At the ML-r2SCAN+rVV10 level, Pm-3m LuPd(111) on P63/mmc PdTe(10-10) shows a contact potential of -1.5 eV.

According to ML-r2SCAN+U+rVV10, Ga2VO4 (Imma) has a magnetisation of 0.00 T.